Neural-network predictions for known or invented materials (not simulated directly).

When C (0001) (P63/mmc) on an AlGaN2 (100) (Pmc21) [wurtzite (11-20)] substrate, coincidence cell 2 is calculated with ML-r2SCAN+rVV10 with HSE06 band edges (remark: this method failed a lab check), the Schottky barrier to the conduction band is 2.4 eV.
We ran ML-DFT (r2SCAN) on Ti7Mn3NbN10 (F-43m) and found that its K_0 is 241 GPa.
We ran ML-DFT (r2SCAN) on YNi3Al4O12 (Im-3) and found that its formation energy is -2.5 eV per atom.
When the SrZrO3/Ca0.5Pb0.5ZrO3 interface, strained to KTaO3 (001) is calculated with an ML model of a dielectric-dependent hybrid+SOC (remark: this method failed a lab check), the barrier height for holes going from the first layer to the second layer is -1.6 eV.
When the β-Ga2O3/β-Al0.25In0.5Ga1.25O3 interface, strained to β-In0.25Ga1.75O3 (−201) is calculated with an ML model of a dielectric-dependent hybrid+SOC (remark: this method failed a lab check), the barrier height for electrons going from the first layer to the second layer is 0.1 eV.
When amorphous 89ZrO2-11GeO2 (mol%) is calculated with ML-r2SCAN+rVV10 (remark: a learned potential made the glass), the ΔE_form is -3.5 eV per atom.
When Na3Mn2Cl8 (P-1) is calculated with ML-hybrid DFT (HSE06), the estimated VBM–CBM gap is 0.2 eV.
When LaHAt2 (P63/mmc) is calculated with ML-hybrid DFT (HSE06), the estimated VBM–CBM gap is 3.5 eV.
When a-Sn19Te42Se39 is calculated with ML-r2SCAN with HSE06's shift (remark: a learned potential made the glass; this method failed a lab check), the estimated band gap energy by the Tauc method is 0.7 eV.
We ran ML-DFT (r2SCAN) on Li2Sr2Ca2Sn2Te4Se3 (Cm) and found that its clamped-ion dielectric permittivity ε(∞) is 9.
When crystalline TaVN2 on amorphous HfO2 is calculated with ML-DFT (r2SCAN) (remark: a learned potential made the glass), the unrelaxed W_ad is 2.4 J m⁻².
When amorphous Si31As51Te18 is calculated with ML-r2SCAN+rVV10 (remark: a learned potential made the glass), the ΔE_form is 0.1 eV per atom.
We ran ML-hybrid DFT (HSE06) on Y4SnGeTe2 (I-4m2) and found that its estimated VBM–CBM gap is 0.0 eV.
We ran ML-r2SCAN+rVV10 on C11H10O2 (P-6m2) and found that its formation energy is -0.1 eV per atom.
When amorphous Sn72Ta28 oxide is calculated with ML-r2SCAN+rVV10 (remark: a learned potential made the glass), the modulus of elasticity is 117 GPa.
We ran ML-r2SCAN+rVV10 on MgHCl2 (C2/m) and found that its hole effective mass m_p* is 2.7 m0.